Surrogate-model predictions for real and hypothetical materials (not calculations).

* Ba2AgAsS (P6_3/mmc, #194): ML-r²SCAN electronic part of the relative permittivity (ε_el) 8.2
* LiAlGeS4 (I-4): ML-r²SCAN ion-clamped dielectric constant (r²SCAN) 4.53
* MnAsO4·H2O (C2/c, #15): ML-HSE electronic part of the relative permittivity (ε_el) 3.26
* Mo2W3O15 (P-4, #81): ML-HSE electronic part of the relative permittivity (ε_el) 4.53
* Mn3Cr(PO4)4 (Pm, #6): ML-HSE06, on the structure from r²SCAN+U electronic part of the relative permittivity (ε_el) 3.52
* BaAg7FeV7F48 (Cm, #8): ML-HSE electronic part of the relative permittivity (ε_el) 3.08
* SrGeOSe2 (P2_12_12_1, #19): ML-r²SCAN electronic part of the relative permittivity (ε_el) 4.59
* Ba2Co(PO4)2 (P-1, #2): ML-r²SCAN+U and HSE06 electronic part of the relative permittivity (ε_el) 2.76
* Ca3Al2S6 (C2/c, #15): ML-HSE electronic part of the relative permittivity (ε_el) 4.43
* ScGe3N5 (P21/m): ML-r²SCAN ion-clamped dielectric constant (r²SCAN) 5.59
* Mg2AlAg3SnTe2Se5 (R3, #146): ML-r²SCAN ion-clamped dielectric constant (r²SCAN) 7.20
* Sr4SiAs4 (P-43n, #218): ML-r²SCAN and r²SCAN+rVV10 electronic part of the relative permittivity (ε_el) 8.1
* Cd4Cu2O7 (P2_1/c, #14): ML-HSE electronic part of the relative permittivity (ε_el) 6.40
* Sr3Lu2In2O9 (R32, #155): ML-r²SCAN ion-clamped dielectric constant (r²SCAN) 3.85
* BaSr3Ca2I12 (C2/m, #12): ML-r²SCAN and r²SCAN+rVV10 electronic part of the relative permittivity (ε_el) 3.32
* Pb4Zr3GeSe12 (R3m, #160): ML-HSE electronic part of the relative permittivity (ε_el) 10.3